Estimated by a model fitted to DFT

With surrogate r2SCAN+rVV10, we obtain for a film of tetragonal MoB (001) on trirutile MgSb2O6 (100) (remark: this method failed a lab check: work of separation) an ideal work of separation (W_sep) of 2.14 J/m².

Calculations on a film of orthorhombic FeAl3Si2 (001) on cubic LuRh2 (100) with surrogate r2SCAN+rVV10 yield an ideal work of separation (W_sep) of 4.64 J/m².

With surrogate r2SCAN+rVV10, we obtain for Ni (001)/WB (110) (α-MoB structure) (remark: this method has passed no lab check, and failed one on pairs that react) a separation work of 4.32 J/m².

With surrogate r2SCAN+rVV10, we obtain for a film of monoclinic Ta2O5 (110) on monoclinic HgCdO2 (11-1) an ideal work of separation (W_sep) of 0.98 J/m².

With surrogate r2SCAN+rVV10, we obtain for a film of CsCl-type TiTc (110) on cubic YbHg (110) an ideal work of separation (W_sep) of 2.69 J/m².

Calculations on a film of tetragonal WSi2 (001) on tetragonal Mo2N (001) with surrogate r2SCAN+rVV10 yield an ideal work of separation (W_sep) of 3.43 J/m².

Calculations on a film of L12-ordered CuAu3 (111) on matlockite-type NdOCl (001) with surrogate r2SCAN+rVV10 (remark: this method failed a lab check: work of separation) yield an ideal work of separation (W_sep) of 0.38 J/m².

Calculations on a film of tetragonal Ni2B (110) on tetragonal SrNb4O6 (001) with surrogate r2SCAN+rVV10 yield an ideal work of separation (W_sep) of 1.74 J/m².

Calculations on Pm-3m Ni3Ge(111) on P6/mmm ZrB2(0001) with surrogate r2SCAN+rVV10 yield an ideal work of separation (W_sep) of 4.74 J/m².

Calculations on a film of tetragonal BiOI (001) on cubic CeO2 (110) with surrogate r2SCAN+rVV10 yield an ideal work of separation (W_sep) of 0.36 J/m².

Calculations on a film of tetragonal TiAl3 (101) on hexagonal NbN (10-11) with surrogate r2SCAN+rVV10 yield an ideal work of separation (W_sep) of 3.24 J/m².

With surrogate r2SCAN+rVV10, we obtain for a film of cubic CsH (100) on orthorhombic CuSbS2 (001) an ideal work of separation (W_sep) of 0.47 J/m².

Calculations on a film of corundum-type Cr2O3 (0001) on cubic Rb2O (111) with surrogate r2SCAN+rVV10 yield an ideal work of separation (W_sep) of 2.21 J/m².

Calculations on I4/m Zr5Te4(110) on P213 RhSi(110) with surrogate r2SCAN+rVV10 yield an ideal work of separation (W_sep) of 1.27 J/m².

Calculations on a film of rhombohedral LiPb (11-20) on hexagonal Tm (0001) with surrogate r2SCAN+rVV10 yield an ideal work of separation (W_sep) of 1.86 J/m².

Calculations on a film of rhombohedral Ga2O3 (10-11) on wolframite-type InNbO4 (010) with surrogate r2SCAN+rVV10 yield an ideal work of separation (W_sep) of 1.35 J/m².

With surrogate r2SCAN+rVV10, we obtain for a film of B2 HoHg (111) on hexagonal Dy (10-10) an ideal work of separation (W_sep) of 2.31 J/m².

Calculations on Pm-3m CoAl(110) on P63/mmc Ti2AlN(0001) with surrogate r2SCAN+rVV10 yield an ideal work of separation (W_sep) of 4.92 J/m².

With surrogate r2SCAN+rVV10, we obtain for CuPd (110)/TiO2 (001) (brookite structure) (remark: this method failed a lab check: a work of adhesion's change between two substrates) a separation work of 1.2 J/m².

Calculations on Hf (0001)/NiGe (111) (MnP structure) with surrogate r2SCAN+rVV10 (remark: this method has passed no lab check, and failed one on pairs that react) yield a separation work of 3.81 J/m².

With surrogate r2SCAN+rVV10, we obtain for a film of orthorhombic YGe3 (010) on hexagonal YSi2 (10-11) an ideal work of separation (W_sep) of 1.9 J/m².

With surrogate r2SCAN+rVV10, we obtain for Pb (111)/GaN (10−10) (wurtzite structure) (remark: this method failed its lab check) a separation work of 0.95 J/m².

With surrogate r2SCAN+rVV10, we obtain for a film of orthorhombic OsP2 (001) on hexagonal MoSe2 (0001) an ideal work of separation (W_sep) of 0.86 J/m².

Calculations on a film of body-centered cubic Ta (111) on B2 TmTl (111) with surrogate r2SCAN+rVV10 yield an ideal work of separation (W_sep) of 2.9 J/m².